CsRb3Ba4In2Nb6O24 in R3m by ML-PBEsol+U => static relative permittivity 63.9
Pr4NS3At3 in P63mc by ML-r2SCAN => static relative permittivity 14.8
Mg2FeF6 in P42/mnm by ML-r2SCAN+U and HSE06 => static relative permittivity 5.57
Sc2Se2S in C2/m, no. 12 by ML-r2SCAN => static relative permittivity 20.5